Estimates from a network trained on simulations for real and hypothetical materials (not calculations).

When a cubic YSb(100)/rhombohedral Ga2O3(01-12) stack is calculated with ML-r²SCAN+rVV10 with HSE06 band edges (remark: this method failed a lab check), the φ_Bn is 0.61 eV.

When a hexagonal CuS(0001)/hexagonal MoS2(0001) stack is calculated with ML-r²SCAN+rVV10 with HSE06 band edges (remark: this method failed a lab check), the φ_Bn is 0.28 eV.